Estimates for ideal, clean interfaces

We ran estimated r²SCAN+rVV10 on the TaP (001)/BaI2 (100) interface (remark: this method failed a lab check: work of separation) and found that its work of separation is 0.99 J/m².